{"formula": "Ba2GaVP", "sg": "Pmmn, orthorhombic", "xc": "ML-r²SCAN+rVV10", "bare plasma frequency ω_pl [eV]": 1.8}
{"formula": "LuSb2O4Br", "sg": "P4/mmm, tetragonal", "xc": "ML-hybrid DFT (HSE06)", "estimated E_g [eV]": 1.6}
{"formula": "Mg2Al11Zn8", "sg": "F222, orthorhombic", "xc": "ML-DFT (r2SCAN)", "electrical resistivity at 300 K [uOhm cm]": 13}
{"formula": "CaPbMo(PO4)3", "sg": "Cc", "xc": "ML-r²SCAN+U", "m_e* [m0]": 11}
{"formula": "(0001)-oriented BiRhF6 surface", "sg": "R-3, rhombohedral", "case": "from the bulk band edges", "xc": "ML-hybrid DFT (HSE06)", "IP [eV]": 7.7}
{"formula": "InAs/ZnSe0.375Te0.625 on InP(001)", "xc": "ML-HSE06+SOC", "remark": "this method failed a lab check", "conduction band offset of ZnSe0.375Te0.625 with respect to InAs [eV]": 1.2}
{"formula": "Sn4Bi2Te3Se2S2", "sg": "P1", "xc": "ML-HSEsol", "estimated E_g [eV]": 0.4}
{"formula": "Cr dissolved in Cu at 900 K", "xc": "ML-DFT (r2SCAN)", "grain boundary segregation free energy [eV]": -0.3}
{"formula": "Y2RuO6", "sg": "P4_2/mnm, tetragonal", "xc": "ML-DFT (r2SCAN)", "remark": "without LO-TO splitting", "ω_max(Γ) [1/cm]": 737}
{"formula": "(001)-oriented HfAu3 surface", "sg": "Pmmn, orthorhombic", "xc": "ML-r²SCAN+rVV10", "E_surf [J/m²]": 1.6}
{"formula": "AgMg2GaSe4", "sg": "C222", "case": "Ag migration by the interstitial mechanism, charge: 1, path: the easiest", "xc": "ML-r²SCAN+rVV10 on a learned potential's paths", "E_mig [eV]": 0.2}
{"formula": "amorphous Ge39Ga61", "xc": "an ML model of a learned potential", "ρ_mass [g cm⁻³]": 4.8}